Estimated by a model fitted to DFT

| Formula | Symmetry | System | Method | Remark | Result |
|---|---|---|---|---|---|
| zinc-blende GaSb | - | W on Ga's site next to interstitial F | ML-predicted HSE06 | - | pair binding energy (W_Ga(+1) + F_i(-1) → W_Ga–F_i(0)) 0.47 eV |
| wurtzite GaN | P63mc | K_Ga-Ta_Ga pair | ML-predicted HSE06 | shallow levels aren't counted | +2/+1 level, VBM-referenced 0.35 eV |
| diamond cubic Si | Fd-3m | single Na interstitial directly beside a single Bi atom replacing Si | estimated HSE06 | - | binding energy of the neutral pair 0.18 eV |
| Al2O3 | R-3c | vacancy-assisted C on Al sites (with V_Al) [-2], corundum | ML-estimated r2SCAN | - | migration barrier 2.47 eV |
| Hf0.5Zr0.5O2 in hafnia's polar orthorhombic form, with Hf and Zr in alternate (001) planes | - | substitutional Y on the Hf site adjacent to Ag at a site normally held by Hf | estimated HSE06 | shallow levels aren't counted | charge transition level (0/-1) below the conduction band minimum 4.67 eV |
| zinc-blende ZnTe | - | nearest-neighbor pair of a V_Zn vacancy and C on the Zn site | surrogate HSE06 | shallow levels aren't counted | distance of the +1/0 level below the conduction band 2.23 eV |
| monoclinic HfO2 | P21/c | Li replacing a Hf atom paired with interstitial Fe | surrogate HSE06 | - | association energy for Li_Hf(-3) + Fe_i(0) → Li_Hf–Fe_i(-3) 0.85 eV |
| diamond-cubic Ge | Fd-3m | Zn_Ge-Na_i complex | estimated HSE06 | - | binding energy (positive if they attract) (Fermi level at mid-gap) 0.71 eV |
| zinc-blende AlAs | - | Se substituting As and migrating via a As vacancy carrying total charge -2 | ML-HSE06 | - | migration enthalpy 3.36 eV |
| zinc-blende InP | - | nearest-neighbor pair of Se at a P site and Sb on the In site | surrogate HSE06 | - | binding energy for Sb_In(+1) + Se_P(+1) + 2 e⁻ → Sb_In–Se_P(0) 0.03 eV |
| 3C-SiC | - | interstitial Cl atom directly beside a single Au atom replacing C | ML-predicted HSE06 | - | energy lowering upon pairing, Au_C(0) + Cl_i(+1) → Au_C–Cl_i(+1) 1.13 eV |
| β-Ga2O3 | C2/m | nearest-neighbor pair of N substituting for O and substitutional As on the O sublattice | estimated HSE06 | shallow levels aren't counted | transition level below conduction band (+5/+4) 3.9 eV |
| zinc-blende GaAs | - | Si_Ga substitution next to Y on the Ga site | ML-HSE06 | - | defect-pair binding energy for Si_Ga(+1) + Y_Ga(0) → Si_Ga–Y_Ga(+1) 0.08 eV |
| β-Si3N4 | - | Ti at a site normally held by Si and the Na_Si substitutional defect side by side | ML-estimated HSE06 | shallow levels aren't counted | E(+1/0) − E_VBM 0.46 eV |
| zinc-blende SiGe | F-43m | F substituting for Ge directly beside an interstitial Fe atom, an ordered alloy | estimated HSE06 | shallow levels aren't counted | transition level above valence band (+1/0) 0.58 eV |
| CuAu-type InGaAs2 | - | interstitial Cr with a vacancy left by a missing As atom as its nearest neighbour, an ordered alloy | ML-estimated HSE06 | - | binding energy when E_F lies at the valence band's top 0.24 eV |
| wurtzite AlN | - | nitrogen interstitial beside a vacant aluminum site | ML-HSE06 | - | complex binding energy for total charge 0 4.18 eV |
| zinc-blende BAs | - | vacancy-mediated Ta_B (V_B partner) carrying total charge -1 | estimated HSE06 | - | migration barrier 3.86 eV |
| monoclinic ZrO2 | - | nearest-neighbor pair of tin substituting for zirconium and tin on the zirconium site | ML-predicted HSE06 | shallow levels aren't counted | transition level for +1/0 relative to the VBM 0.39 eV |
| hexagonal La2O3 | - | Li_La-Na_i complex | ML-HSE06 | - | binding energy of the neutral pair 4.57 eV |
| bulk 2H-WSe2 | - | Be atom at an interstitial site, q = 0 | surrogate HSE06 | - | hopping barrier for long-range diffusion 1.08 eV |
| α-quartz SiO2 | - | Al substituting for Si and one Te atom in place of a host O atom side by side | surrogate HSE06 | shallow levels aren't counted | transition level above valence band (+1/0) 2.52 eV |
| ZrSiO4 | I41/amd | B on Zr's site next to Ge on Zr's site | surrogate HSE06 | - | reaction energy gain for B_Zr(0) + Ge_Zr(0) → B_Zr–Ge_Zr(0) 0.41 eV |
| rutile GeO2 | P42/mnm | nearest-neighbour pair of Si at a site normally held by Ge and C at a site normally held by O | estimated HSE06 | shallow levels aren't counted | transition level above valence band (+6/+4) 0.73 eV |
| diamond | - | nearest-neighbor pair of interstitial Cu and an extra, interstitial C atom | ML-HSE06 | - | energy released by the reaction C_i(0) + Cu_i(0) → C_i–Cu_i(0) 3.78 eV |
| CaF2 | Fm-3m | Ca monovacancy adjacent to Al at a site normally held by Ca | estimated HSE06 | shallow levels aren't counted | 0/-1 level relative to the VBM 1.56 eV |
| BeO | - | interstitial Zr atom with charge 0, wurtzite | ML-HSE06 | - | migration enthalpy 1.35 eV |
| ZnSe | - | diffusing Cr interstitials in the +3 charge state, zinc-blende | estimated r2SCAN | - | migration barrier 1.17 eV |
| TiSi2 | - | Be_Si-V_Si pair, C54 | ML-predicted r2SCAN | - | migration barrier 0.95 eV |
| TiN | Fm-3m | Bi_Ti–V_Ti complex, rock-salt | ML-estimated r2SCAN | - | hopping barrier for long-range diffusion 4.11 eV |
| Si2N2O | - | Ta_i in the +3 charge state, orthorhombic | surrogate HSE06 | - | rate-limiting migration barrier 1.18 eV |
| In2O3 | - | interstitial Zn carrying total charge 0, bixbyite | ML-estimated HSE06 | - | migration barrier 0.64 eV |